| Compound | Symmetry | Case | Method | Remark | Result |
|---|---|---|---|---|---|
| In2Ir2Y3 | #57 | neutral Y monovacancy, Y-rich growth conditions | ML-DFT (r2SCAN) | - | E_f 2.96 eV |
| SrSnxTi1−xO3 (x = 0.25)–SrSnxTi1−xO3 (x = 0.5) heterointerface (substrate: GdScO3(001)) | - | - | an ML model of a dielectric-dependent hybrid + SOC | this method failed a lab check | electron barrier from the first layer into the second layer 1.12 eV |
| film of Hf3Ta on ZrO2 | - | - | ML-DFT (r2SCAN) | a learned potential made the glass; this method failed a lab check | EWF 3.71 eV |
| CuPdYSi2 | #119 | - | ML-DFT (r2SCAN) | - | predicted E_gap 0.00 eV |